{"compound": "Mg8Al2Pt", "space_group": "C2/m, #12", "method": "ML-r2SCAN meta-GGA", "hydrostatic bulk modulus [GPa]": 52}
{"compound": "Ba8Y30In2Ag35", "space_group": "Pc, #7", "method": "ML-r2SCAN meta-GGA", "hydrostatic bulk modulus [GPa]": 51}
{"compound": "HfMg4AgHgAu7", "space_group": "P4mm, #99", "method": "ML-r2SCAN meta-GGA", "hydrostatic bulk modulus [GPa]": 106}
{"compound": "La3SeSBr", "space_group": "Imm2", "method": "ML-r2SCAN meta-GGA", "hydrostatic bulk modulus [GPa]": 61}
{"compound": "PdGeSe2F", "space_group": "P4/mmm, #123", "method": "ML-r2SCAN meta-GGA", "hydrostatic bulk modulus [GPa]": 79}
{"compound": "Rb2W3O8(TeO3)2", "space_group": "P-1", "method": "ML-r2SCAN meta-GGA", "hydrostatic bulk modulus [GPa]": 32}
{"compound": "CaLaPd2Al4", "space_group": "Amm2, #38", "method": "ML-r2SCAN meta-GGA", "hydrostatic bulk modulus [GPa]": 68}
{"compound": "Mn2Zn3", "space_group": "P-1, #2", "method": "ML-r2SCAN meta-GGA", "hydrostatic bulk modulus [GPa]": 87}
{"compound": "Zn3SiNi16", "space_group": "Pnma, #62", "method": "ML-r2SCAN meta-GGA", "hydrostatic bulk modulus [GPa]": 205}
{"compound": "La2Mg3In6", "space_group": "R-3m, #166", "method": "ML-r2SCAN meta-GGA", "hydrostatic bulk modulus [GPa]": 49}
{"compound": "Ba9Al3PdPt2Rh4", "space_group": "Cmmm, #65", "method": "ML-r2SCAN meta-GGA", "hydrostatic bulk modulus [GPa]": 36}
{"compound": "Ag2YZnF8", "space_group": "P2/m, #10", "method": "ML-r2SCAN meta-GGA", "hydrostatic bulk modulus [GPa]": 37}
{"compound": "Mg2ZnAs2", "space_group": "Ibam, #72", "method": "ML-r2SCAN meta-GGA", "hydrostatic bulk modulus [GPa]": 61}
{"compound": "Cl4GaGeC2", "space_group": "P-6m2, #187", "method": "ML-r2SCAN meta-GGA", "hydrostatic bulk modulus [GPa]": 15}
{"compound": "K3PtHS2O6N2", "space_group": "Cmc2_1, #36", "method": "ML-r2SCAN meta-GGA", "hydrostatic bulk modulus [GPa]": 26}
{"compound": "Y5Ni4", "space_group": "Pnma, #62", "method": "ML-r2SCAN meta-GGA", "hydrostatic bulk modulus [GPa]": 69}
{"compound": "VRu6Si5", "space_group": "Cmmm", "method": "ML-r2SCAN meta-GGA", "hydrostatic bulk modulus [GPa]": 274}
{"compound": "NaAg2F4", "space_group": "I4_1/amd, #141", "method": "ML-r2SCAN meta-GGA", "hydrostatic bulk modulus [GPa]": 46}
{"compound": "Ca6In2Ga3Co21Si9", "space_group": "P4mm, #99", "method": "ML-r2SCAN meta-GGA", "hydrostatic bulk modulus [GPa]": 99}
{"compound": "Pd3AgMg4", "space_group": "P4/mmm, #123", "method": "ML-r2SCAN meta-GGA", "hydrostatic bulk modulus [GPa]": 98}
{"compound": "La16Ni3Ge4Ir", "space_group": "P-1, #2", "method": "ML-r2SCAN meta-GGA", "hydrostatic bulk modulus [GPa]": 41}
{"compound": "Sc7Al7Sb6C4", "space_group": "P1, #1", "method": "ML-r2SCAN meta-GGA", "hydrostatic bulk modulus [GPa]": 85}
{"compound": "ordered Zn0.75Cd2.25In2Se6", "space_group": "R3, #146", "method": "ML-r2SCAN+rVV10", "hydrostatic bulk modulus [GPa]": 42}
{"compound": "Sc6RhGe2", "space_group": "P-62m, #189", "method": "ML-r2SCAN meta-GGA", "hydrostatic bulk modulus [GPa]": 85}
{"compound": "CaLaGa2", "space_group": "Fm-3m, #225", "method": "ML-r2SCAN meta-GGA", "hydrostatic bulk modulus [GPa]": 49}
{"compound": "TcTaO4", "space_group": "I4_1md, #109", "method": "ML-r2SCAN+U", "hydrostatic bulk modulus [GPa]": 246}
{"compound": "BaRh2(Nb2O7)2", "space_group": "I-4m2, #119", "method": "ML-r2SCAN meta-GGA", "hydrostatic bulk modulus [GPa]": 149}
{"compound": "CaMg2Fe(PO4)3", "space_group": "Imma", "method": "ML-r2SCAN+U", "hydrostatic bulk modulus [GPa]": 112}
{"compound": "PrNiGe", "space_group": "P4/nmm, #129", "method": "ML-r2SCAN meta-GGA", "hydrostatic bulk modulus [GPa]": 83}
{"compound": "HoPdSi", "space_group": "Pnma", "method": "ML-r2SCAN meta-GGA", "hydrostatic bulk modulus [GPa]": 122}
{"compound": "Sr2In2O5", "space_group": "P4/mmm, #123", "method": "ML-r2SCAN meta-GGA", "hydrostatic bulk modulus [GPa]": 108}
{"compound": "Ba4In8Ir7Pd", "space_group": "Cmmm, #65", "method": "ML-r2SCAN meta-GGA", "hydrostatic bulk modulus [GPa]": 88}